Properties predicted by machine learning for materials that may not exist.

Task: estimate the ML-r2SCAN+rVV10 with HSE06 band edges result for monolayer MoSSe (S side down) in contact with Ti2CCl2 (remark: this method failed a lab check).
Answer: Schottky barrier to the conduction band 0.38 eV

Task: estimate the ML-r2SCAN+U result for ZnGe3Mo3O10 (Cm, #8).
Answer: predicted band-gap energy 2.06 eV

Task: estimate the ML-r²SCAN result for GaTi on amorphous HfSiO4 (remark: a learned potential made the glass).
Answer: unrelaxed work of separation 1.20 J/m²

Task: estimate the ML-r2SCAN+rVV10 result for glassy Sn45Ti41Se14 (at.%) (remark: a learned potential made the glass).
Answer: formation energy per atom (E_form) -0.22 eV atom⁻¹

Q: What does ML-r2SCAN+D4 give for Cr7Hg7RuO15F9 (P3, #143)?
A: The bulk modulus K is 112 GPa.

Task: estimate the ML-r²SCAN result for a neutral missing Ge atom (v_Ge) in CoGaGe (Pnma, #62) (Ge-rich).
Answer: formation energy E_f 1.18 eV

Task: estimate the ML-r2SCAN+rVV10 with HSE06 band edges result for the fcc Au(110)/SnSe(010) [Cmcm] contact (remark: this method failed a lab check).
Answer: Schottky barrier to the conduction band 0.18 eV

Q: What does ML-r2SCAN+rVV10 give for La2At3I3 (P-1)?
A: The electron band mass is 3.2 m_0.